crystal; method; remark; Young's modulus (Y) [GPa]
amorphous 44.2ZrO2-33.7SiO2-16.8HfO2-5.3La2O3 (mol%); ML-r2SCAN+rVV10; a learned potential made the glass; 104
amorphous Si72B28 (density 2.901 g/cm³); ML-r2SCAN+rVV10; a learned potential made the glass; 184
amorphous As28Ge10Se43Te19; ML-r2SCAN+rVV10; a learned potential made the glass; 16.3
amorphous Mo60Ti24Co16; ML-r2SCAN meta-GGA; "a learned potential made the glass; the modulus is about 15% above a fully relaxed glass's"; 137
amorphous 58.3In2O3-14.8Ga2O3-12Al2O3-14.8GeO2 (mol%); ML-r2SCAN+rVV10; a learned potential made the glass; 110
amorphous Ge27Se52Sb21; ML-r2SCAN+rVV10; a learned potential made the glass; 22.5
amorphous 57SiO2-43ZrO2 (mol%); ML-r2SCAN+rVV10; a learned potential made the glass; 81
amorphous In60Ag40; ML-r2SCAN+rVV10; a learned potential made the glass; 48.0
amorphous Si83B8C6Nb3; ML-r2SCAN meta-GGA; "a learned potential made the glass; the modulus is about 15% above a fully relaxed glass's"; 104
amorphous Ta90H10 at 2.382 g/cm³; ML-r2SCAN+rVV10; a learned potential made the glass; 161
amorphous TaO2.317N0.122; ML-r2SCAN+rVV10; a learned potential made the glass; 98
amorphous Si0.45Al0.29B0.14Zr0.12O0.714N0.714; ML-r2SCAN+rVV10; a learned potential made the glass; 153